Estimates, from a fitted model

compound | ML-estimated a-axis lattice constant [Å]
rhombohedral Nd$_{0.96}$Ce$_{0.04}$Gd (space group No. 166): 3.889
rhombohedral Li$_3$Ba$_{0.15}$Sr$_{0.85}$MnN$_3$ (space group No. 148): 6.226
rhombohedral HRhO$_2$ (space group No. 166): 3.334
tetragonal FeDyAsO (space group No. 129): 3.865
cubic Mn$_3$Cu$_{0.9}$Ag$_{0.1}$N$_{0.91}$ (space group No. 221): 3.925
tetragonal BaK$_2$F$_4$ (space group No. 139): 5.439
hexagonal AuHgTb (space group No. 189): 7.38
tetragonal SrMn$_{1.57}$Fe$_{0.43}$As$_2$ (space group No. 139): 4.181
CsVH6 (space group R-3): 9.06
Mg2SiGa (space group P63/mmc): 4.523
rhombohedral I$_{21}$Zn$_{25}$ (space group No. 167): 9.19
tetragonal BiRb$_4$SbCl$_{12}$ (space group No. 141): 10.33
TaCo3B2 (space group P6/mmm): 5.029
tetragonal Ag$_6$Sr$_2$P$_5$ (space group No. 139): 4.472
tetragonal W$_2$Co$_{10}$Ce (space group No. 139): 7.01
cubic Nb$_{1.4}$CuNi$_{0.6}$S$_4$ (space group No. 227): 9.11